Machine-learning estimates, not calculations

compound & space group & system & method & remark & result \\
\hline
h-BN & P63/mmc & Al on B's site next to interstitial O & ML-DFT-HSE06 & - & binding energy (positive if they attract) (Al_B(0) + O_i(+1) → Al_B–O_i(+1)) 1.06 eV \\
wurtzite AlN & P63mc & Mn on Al's site next to N on Al's site & surrogate DFT-HSE06 & shallow levels aren't counted & transition level above valence band (+1/0) 1.92 eV \\
4H-SiC & P63mc & I on C's site next to La on C's site & estimated DFT-HSE06 & - & binding energy (positive if they attract) (I_C(+3) + La_C(+2) → I_C–La_C(+5)) -0.97 eV \\
α-quartz SiO2 & P3221 & Hf on Si's site next to S on O's site & estimated DFT-HSE06 & - & binding energy (positive if they attract) (Fermi level at the valence band's top) 2.55 eV \\
wurtzite GaN & P63mc & Hf on Ga's site next to interstitial Cr & ML-DFT-HSE06 & shallow levels aren't counted & transition level above valence band (+2/+1) 2.1 eV \\
baddeleyite (zirconia) & - & Hf at the Zr position adjacent to antisite O on the Zr sublattice & ML-estimated DFT-HSE06 & shallow levels aren't counted & transition level above valence band (-1/-2) 3.33 eV \\
InGaZnO4 & P2/m & Ar migration by the interstitial mechanism, ordered crystalline, charge 0 & estimated DFT-r2SCAN & - & migration barrier 0.99 eV \\
zircon-type hafnium silicate & - & interstitial Mo diffusion, net charge +6 & surrogate DFT-r2SCAN & - & migration barrier 1.41 eV \\
anatase (titanium dioxide) & - & Mn at the Ti position adjacent to Ni at the Ti position & ML-DFT-HSE06 & - & binding energy (positive if they attract) (between neutral defects) 0.21 eV \\
theta-alumina & - & Cd at the Al position adjacent to F at the O position & surrogate DFT-HSE06 & - & binding energy (positive if they attract) (Fermi level at the valence band's top) 0.07 eV \\
magnesium oxide & - & Te at the O position adjacent to interstitial Mg & ML-estimated DFT-HSE06 & shallow levels aren't counted & transition level above valence band (+3/+2) 0.75 eV \\
alpha-quartz germanium dioxide & - & P at the Ge position adjacent to Ti at the Ge position & estimated DFT-HSE06 & - & binding energy (positive if they attract) (between neutral defects) 0.27 eV \\